Properties predicted by machine learning for known or invented materials (not calculations).

ML-r2SCAN with HSE06 band edges run on Nb3Ga/Ge(111) stack (remark: this method failed a lab check) finished: electron Schottky barrier = 0.49 eV